Surrogate-model predictions (not first-principles results)

With ML-r²SCAN, we obtain for La11Nd5O24 (space group C2) an electronic polarisability of 83 Å³ per formula unit.